monoclinic SrCa5Sb4 (space group C2/m) / ML-r2SCAN+rVV10 shifted to the HSE06 gap / optical birefringence at 589 nm 0.4
monoclinic C14H12CdMg6O2Te2 (space group P2_1/c) / ML-r2SCAN+rVV10 shifted to the HSE06 gap / optical birefringence at 589 nm 0.20
monoclinic CsKTiO3 (space group P2_1/m) / ML-r2SCAN shifted to the HSE06 gap / optical birefringence at 589 nm 0.11
ZnTlAs (space group Pnma) / ML-r2SCAN shifted to the HSE06 gap+SOC / optical birefringence at 589 nm 0.6
tetragonal Li2Ba4ScOsO6F6 (space group I4/mmm) / ML-r2SCAN+rVV10 shifted to the HSE06 gap / optical birefringence at 589 nm 0.22
monoclinic Be8Tl8SnGe7S32 (space group C2/c) / ML-r2SCAN shifted to the HSE06 gap / optical birefringence at 589 nm 0.09
orthorhombic HgCo3F8 (space group C222) / ML-r2SCAN+U shifted to the HSE06 gap / optical birefringence at 589 nm 0.04
triclinic PaCd3I7Cl (space group P1) / ML-r2SCAN+rVV10 shifted to the HSE06 gap / optical birefringence at 589 nm 0.09